Crystal & Theory & Remark & Density [g/cm³] \\
\hline
amorphous Mn69Co12Ta19 & ML-r²SCAN & a learned potential made the glass & 9.26 \\
amorphous Co86Ca14 & ML-r²SCAN & a learned potential made the glass & 6.92 \\
amorphous antimony-tellurium-selenium (55 at.% Sb, 41 at.% Te and 4 at.% Se) & ML-r2SCAN+rVV10 & a learned potential made the glass & 5.95 \\
amorphous Ga-Si-Ge-O (cation ratio Ga:Si:Ge = 43:31:26) & ML-r2SCAN+rVV10 & a learned potential made the glass & 3.70 \\